tetragonal Ba2PbO4 (110) on top of hexagonal WC (10-10), coincidence cell 3 was studied in ML-r2SCAN+rVV10 (remark: this method failed a lab check), where its work of separation equals 1.78 J/m².

P63/mmc Pm(0001) on P21/c LaVO4(001) was studied in ML-r2SCAN+rVV10 (remark: this method failed a lab check), where its work of separation equals 2.01 J/m².

orthorhombic RuSb2 (110) on top of cubic Cu3VSe4 (110) was studied in ML-r2SCAN+rVV10 (remark: this method failed a lab check), where its work of separation equals 0.81 J/m².

Within ML-r2SCAN+rVV10, rhombohedral MgCN2 (01-12) on top of rhombohedral Bi2Se3 (0001) (remark: this method failed a lab check) is found to have a work of separation of 0.25 J/m².

monoclinic NdPO4 (010) on top of monoclinic LuTaO4 (010) was studied in ML-r2SCAN+rVV10 (remark: this method failed a lab check), where its work of separation equals 0.92 J/m².

Within ML-r2SCAN+rVV10, monoclinic InTaO4 (010) on top of orthorhombic BaI2 (101) (remark: this method failed a lab check) is found to have a work of separation of 0.57 J/m².

Within ML-r2SCAN+rVV10, cubic TaC (100) on top of cubic KCl (100) (remark: this method failed a lab check) is found to have a work of separation of 0.40 J/m².

cubic Cu3TaSe4 (110) on top of tetragonal BiOCl (001) was studied in ML-r2SCAN+rVV10 (remark: this method failed a lab check), where its work of separation equals 0.38 J/m².

Within ML-r2SCAN+rVV10, cubic MgTe2 (110) on top of tetragonal CaO2 (001) (remark: this method failed a lab check) is found to have a work of separation of 0.72 J/m².

Im-3m Na(110) on P42/mmc PtS(101) was studied in ML-r2SCAN+rVV10 (remark: this method failed a lab check), where its work of separation equals 1.56 J/m².

Within ML-r2SCAN+rVV10, monoclinic Ba3As14 (011) on top of tetragonal LaCuOS (102), coincidence cell 2 (remark: this method failed a lab check) is found to have a work of separation of 0.49 J/m².

Within ML-r2SCAN+rVV10, rhombohedral RbLaS2 (10-14) on top of tetragonal Bi2OS2 (001) (remark: this method failed a lab check) is found to have a work of separation of 0.58 J/m².

Within ML-r2SCAN+rVV10, orthorhombic Cr3C (001) on top of rhombohedral LaAlO3 (01-12) (remark: this method failed a lab check) is found to have a work of separation of 2.37 J/m².

cubic K3AuO (100) on top of orthorhombic Ca2Al2O5 (110) was studied in ML-r2SCAN+rVV10 (remark: this method failed a lab check), where its work of separation equals 1.48 J/m².

Within ML-r2SCAN+rVV10, orthorhombic GeAsSe (001) on top of tetragonal ZnGeAs2 (110) (remark: this method failed a lab check) is found to have a work of separation of 0.27 J/m².

Within ML-r2SCAN+rVV10, tetragonal MoSi2 (110) on top of hexagonal Nb5N6 (0001) (remark: this method failed a lab check) is found to have a work of separation of 2.41 J/m².

hexagonal Y5Si3 (0001) on top of cubic Rb2PtCl6 (110) was studied in ML-r2SCAN+rVV10 (remark: this method failed a lab check), where its work of separation equals 2.86 J/m².

Within ML-r2SCAN+rVV10, cubic TiN (100) on top of rhombohedral KErTe2 (0001) (remark: this method failed a lab check) is found to have a work of separation of 0.26 J/m².

Within ML-r2SCAN+rVV10, tetragonal Mg2NF (001) on top of cubic Cu3TaTe4 (110), coincidence cell 2 (remark: this method failed a lab check) is found to have a work of separation of 0.68 J/m².

rhombohedral B6P (10-11) on top of TaN (10-11) [P-62m] was studied in ML-r2SCAN+rVV10 (remark: this method failed a lab check), where its work of separation equals 3.36 J/m².

trigonal Sc2C (01-11) on top of orthorhombic MgSiN2 (100) was studied in ML-r2SCAN+rVV10 (remark: this method failed a lab check), where its work of separation equals 2.49 J/m².

tetragonal CuGaSe2 (110) on top of cubic Si (110) was studied in ML-r2SCAN+rVV10 (remark: this method failed a lab check), where its work of separation equals 2.07 J/m².

monoclinic SrSiO3 (11-1) on top of orthorhombic LaAsTe (101) was studied in ML-r2SCAN+rVV10 (remark: this method failed a lab check), where its work of separation equals 0.73 J/m².

Within ML-r2SCAN+rVV10, F-43m InP(110) on P6/mmm YSi2(11-20) (remark: this method failed a lab check) is found to have a work of separation of 1.00 J/m².

cubic Au (110) on top of tetragonal Nb5Si3 (110) was studied in ML-r2SCAN+rVV10 (remark: this method failed a lab check), where its work of separation equals 3.73 J/m².

orthorhombic CuSe2 (101) on top of cubic Ac (100) was studied in ML-r2SCAN+rVV10 (remark: this method failed a lab check), where its work of separation equals 3.56 J/m².

monoclinic SrNb2O6 (010) on top of orthorhombic CaSnO3 (001) was studied in ML-r2SCAN+rVV10 (remark: this method failed a lab check), where its work of separation equals 1.93 J/m².

Within ML-r2SCAN+rVV10, cubic BaSnO3 (110) on top of monoclinic HgCdO2 (100) (remark: this method failed a lab check) is found to have a work of separation of 1.16 J/m².

cubic ZnAl2O4 (100) on top of tetragonal HfO2 (001) was studied in ML-r2SCAN+rVV10 (remark: this method failed a lab check), where its work of separation equals 2.89 J/m².

Within ML-r2SCAN+rVV10, monoclinic Ba2TiO4 (001) on top of orthorhombic SiS2 (010) (remark: this method failed a lab check) is found to have a work of separation of 0.21 J/m².

rhombohedral Ba3W2O9 (11-23) on top of hexagonal GaN (0001)A, coincidence cell 3 was studied in ML-r2SCAN+rVV10 (remark: this method failed a lab check), where its work of separation equals 1.67 J/m².

tetragonal FeF2 (101) on top of TiO2 (110) [P42/mnm] was studied in ML-r2SCAN+rVV10 (remark: this method failed a lab check), where its work of separation equals 1.43 J/m².